Learned estimates of DFT results for possibly hypothetical materials.

With ML-r2SCAN+rVV10 with HSE06 band edges, we obtain for Pnma GeS(100) on P42/mnm SnO2(101) a valence offset (film less substrate) of 2.8 eV.
With ML-r2SCAN+rVV10 with HSE06 band edges, we obtain for KCl(100) (Fm-3m) grown on LaAlO3(0001) (R-3c) a valence offset (film less substrate) of -0.3 eV.
With ML-r2SCAN+rVV10 with HSE06 band edges, we obtain for Cccm SrGa2Te4(010) on P63/mmc BN(0001) a valence offset (film less substrate) of 3.0 eV.
With ML-r2SCAN+rVV10 with HSE06 band edges, we obtain for Fm-3m CeO2(110) on Pm-3m SrTiO3(100), fit 4 a valence offset (film less substrate) of -0.4 eV.
With ML-r2SCAN+rVV10 with HSE06 band edges, we obtain for ZnP2(001) (P4_32_12) grown on Bi12SiO20(110) (I23) a valence offset (film less substrate) of 1.4 eV.
Calculations on AlP(110) (F-43m) grown on MgF2(101) (P4_2/mnm) with ML-r2SCAN+rVV10 with HSE06 band edges yield a valence offset (film less substrate) of 5.5 eV.
With ML-r2SCAN+rVV10 with HSE06 band edges, we obtain for CdSe(10-10) (P6_3mc) grown on NaCl(100) (Fm-3m) a valence offset (film less substrate) of 2.3 eV.
Calculations on P(010) (Cmce) grown on GaN(110) (F-43m) with ML-r2SCAN+rVV10 with HSE06 band edges yield a valence offset (film less substrate) of 2.3 eV.
Calculations on Ag2SO4(001) (Fddd) grown on MgRh2O4(111) (Fd-3m) with ML-r2SCAN+rVV10 with HSE06 band edges yield a valence offset (film less substrate) of -0.7 eV.
Calculations on F-43m AlP(110) on Fm-3m Li2S(110) with ML-r2SCAN+rVV10 with HSE06 band edges yield a valence offset (film less substrate) of 1.4 eV.
Calculations on RbLuSe2(0001) (R-3m) grown on BaZrO3(100) (Amm2) with ML-r2SCAN+rVV10 with HSE06 band edges yield a valence offset (film less substrate) of 4.0 eV.
Calculations on P63/mmc WS2(0001) on I41/amd ThCl4(101) with ML-r2SCAN+rVV10 with HSE06 band edges yield a valence offset (film less substrate) of 3.2 eV.
With ML-r2SCAN+rVV10 with HSE06 band edges, we obtain for CrCl3(0001) (R-3) grown on SrTiO3(110) (Pm-3m) a valence offset (film less substrate) of -1.4 eV.
With ML-r2SCAN+rVV10 with HSE06 band edges, we obtain for C2/c Nb2O5(100) on P-3m1 Ge2As2Te5(0001) a valence offset (film less substrate) of -3.6 eV.
With ML-r2SCAN+rVV10 with HSE06 band edges, we obtain for CaMg2Bi2(0001) (P-3m1) grown on PrBr3(10-10) (P6_3/m) (remark: 4f levels left out) a valence offset (film less substrate) of 4.2 eV.
With ML-r2SCAN+rVV10 with HSE06 band edges, we obtain for Ba4Sb2O(001) (I4/mmm) grown on LiZnN(110) (F-43m) a valence offset (film less substrate) of 0.8 eV.